Al3Cu6Ga2MnPd3 (C2/m, no. 12) / ML-r²SCAN / formation energy -0.35 eV per atom